Provenance: each value below was estimated by a machine-learned model emulating the named method, and none was calculated or measured. Some random noise has been added.

The binding energy (positive if they attract) (between neutral defects) obtained with ML-estimated HSE06 for C on O's site next to W on Hf's site in monoclinic HfO2 (P21/c) is about 3.1 eV.
Q: What is the ML-estimated HSE06 binding energy (positive if they attract) (between neutral defects) for the Sc–Li complex (Sc_{i}–Li_{i}) in magnesium oxide (#225)? A: 0.78 eV.
For a substitutional beryllium impurity at the silicon site complexed with the aluminum interstitial in alpha-quartz silica (P3₂21), the binding energy Eb (energy released on pairing) for neutral pair from neutral constituents at the ML-estimated HSE06 level of theory is 9.6 eV.
The ML-estimated HSE06 functional places the association energy (neutral defects, energy released on pairing) for $\mathrm{Ta_{Ce}}$–$\mathrm{V_{O}}$ in ceria (CeO$_2$) (Fm$\bar{3}$m, cubic) at about 1.0 eV.
The pairing energy (neutral pair from neutral constituents, energy cost of separating the pair) for interstitial Cu next to interstitial Zr in 2H-WSe2 (P63/mmc), according to ML-estimated HSE06, is about 0.63 eV.
Q: What is the ML-estimated HSE06 pair binding energy (neutral charge states, negative if unbound) for arsenic on the S sublattice adjacent to a single copper adatom in single-layer MoS2? A: about 2.1 eV.
Property: neutral-pair binding energy (positive when the pair is more stable than its separate neutral parts); system: one hafnium atom in place of a host Te atom and one titanium atom adsorbed on the sheet on neighbouring sites in single-layer MoTe2; ML-estimated HSE06 value: 1.41 eV.
[ML-estimated HSE06] The pair binding energy (neutral defects, positive means attraction) for a Ge-on-Ga substitution neighboring a Pd interstitial defect in zincblende gallium arsenide is -0.1 eV.
We consider the Au–Zn complex (Auᵢ–Znᵢ) in bromellite (BeO), for which the ML-estimated HSE06 pairing energy for neutral defects (positive if bound) is 3.4 eV.
Question: For the C_O-Nb_Zn complex in wurtzite ZnO (P63mc), what is the complex binding energy (neutral defects, positive means attraction) in ML-estimated HSE06? Answer: 3.9 eV.
